Machine-learning estimates, not calculations

ML-estimated DFT-HSE06 run on monoclinic HfO₂ (P2₁/c, monoclinic), complex formed by an interstitial Cr atom and Mn incorporated on the Hf sublattice (Crᵢ–Mn_Hf) (remark: shallow levels aren't counted) finished: (-2/-3) defect level above the top of the valence band = 5.08 eV
surrogate DFT-HSE06 run on 4H-SiC (P63mc), Au on C's site next to interstitial Li (remark: shallow levels aren't counted) finished: (-1/-2) defect level above the top of the valence band = 2.46 eV
ML-predicted DFT-HSE06 run on ZrHfO₄ (Pc, monoclinic), complex formed by Ta incorporated on the Hf sublattice and Ta incorporated on the Hf sublattice (Ta_Hf–Ta_Hf), an ordered alloy (remark: shallow levels aren't counted) finished: (-3/-4) defect level above the top of the valence band = 5.35 eV
ML-DFT-HSE06 run on GaN, complex formed by an interstitial Mn atom and Zr incorporated on the Ga sublattice (Mnᵢ–Zr_Ga) (remark: shallow levels aren't counted) finished: (+2/+1) defect level above the top of the valence band = 1.78 eV